ML estimates (not first-principles results)

antimony (0001) on a Ti-terminated Ti2AlN (0001) substrate was studied in ML-r2SCAN+rVV10 (remark: this method failed a lab check), where its work of interfacial separation per unit area equals 2.2 J m⁻².

a β-Al0.25In0.25Ga1.5O3/β-Al1.5In0.25Ga0.25O3 heterostructure (substrate: β-In0.25Ga1.75O3(001)) was studied in an ML model of a dielectric-dependent hybrid with spin–orbit coupling (remark: this method failed a lab check), where its CBO (second layer relative to the first layer) equals 0.8 eV.

Within an ML model of the study of adsorption in HSE06 (starting from r2SCAN's structures), a (112) slab of InPd2K2 (Immm) is found to have a H2O adsorption energy (HSE06) of -0.5 eV.

ErPt2 on AlGaSb2 (001) was studied in ML-r2SCAN, where its specific interface energy γi equals 0.3 J m⁻².

rhodium silicide (110) deposited on cubic cadmium selenide (100) was studied in ML-r2SCAN+rVV10 with HSE06 band edges (remark: this method failed a lab check), where its Schottky barrier height for electrons equals 0.2 eV.

Au(001) on La2SiO5(−101) (X1 oxyorthosilicate structure) was studied in ML-r2SCAN+rVV10 with HSE06 band edges, where its Schottky barrier height for electrons equals 3.5 eV.

W2Nd2O9 (P2_1/c) was studied in ML-r2SCAN, where its mh equals 6 mₑ.

A N(Ge) center in Y2GeO5 (yttrium oxyorthogermanate) (Amm2) (at the defect's most favorable μ limit) was studied in ML-r2SCAN with HSE06 band edges (remark: further charges may be stable), where its defect formation energy with EF halfway between the VBM and CBM equals 4.9 eV.

Within ML-r2SCAN+U+rVV10, RbFeC2O6 (R3) is found to have an elastic shear modulus of 24 GPa.

Within ML-r2SCAN, IrSrF6 (Fm-3m) (absolute temperature 300 K) is found to have a lattice thermal conductivity without isotope scattering of 1.9 W/(m·K).

Within ML-r2SCAN+rVV10 with HSE06 band edges, P63/mmc AuSn(0001) on P-4m2 AlInP2(001) [zincblende (100)] (remark: this method failed a lab check) is found to have a Schottky barrier height for electrons of 1.2 eV.

Within ML-r2SCAN+rVV10 with HSE06 band edges, gold (100) deposited on tantalum borate (110) (remark: this method failed a lab check) is found to have a Schottky barrier height for electrons of 0.9 eV.

the a-Lu0.8Ti0.2O1.6/indium antimonide interface was studied in ML-r2SCAN with hybrid band edges (remark: a learned potential made the glass; this method failed a lab check), where its electron injection barrier equals 3.0 eV.

Within an ML model of a learned potential, amorphous SiSbTeSe (atomic ratio Si:Sb:Te:Se = 40:18:33:9) is found to have a mass per unit volume of 4.4 g cm⁻³.

Within ML-r2SCAN, Pd2Ga on AlGaN2 (10-10) is found to have a specific interface energy γi of 2.0 J m⁻².

amorphous Ti17.9Al14.3Hf3.6O64.3 was studied in ML-r2SCAN (remark: a learned potential made the glass), where its static dielectric constant ε0 equals 19.

Nd6O7Se2 (P-3m1) was studied in ML-r2SCAN, where its mh equals 1.2 mₑ.

HgZnZr2Ba4S10 (P2_1) was studied in ML-r2SCAN+rVV10, where its average electron effective mass equals 0.6 mₑ.

Within ML-r2SCAN, a (001) slab of K2NbF7 (dipotassium heptafluoroniobate) (P2_1/c) is found to have an ionization energy of 8.6 eV.

a SrxPb1−xTiO3 (x = 0.5)/silver tantalate heterostructure (substrate: KTa0.5Sb0.5O3(001)) was studied in an ML model of a dielectric-dependent hybrid with spin–orbit coupling (remark: this method failed a lab check), where its CBO (second layer relative to the first layer) equals 0.2 eV.

Within ML-r2SCAN+rVV10, tin (100) on a magnesium titanate (10−14) substrate (remark: this method failed a lab check) is found to have a work of interfacial separation per unit area of 0.5 J m⁻².

Within ML-r2SCAN, RhGa5Al5S10 (C2/m) is found to have a mh of 1.7 mₑ.

Within ML-HSE06 with spin–orbit coupling, an InAs1−xSbx (x = 0.0625)/InxGa1−xSb (x = 0.6875) heterostructure (substrate: InAs0.5Sb0.5(001)) (remark: this method failed a lab check) is found to have a VBO (first layer relative to the second layer) of -0.4 eV.

Within ML-r2SCAN+rVV10 with HSE06 band edges, cadmium (0001) on a strontium fluoride (110) substrate is found to have a Schottky barrier height for electrons of 3.7 eV.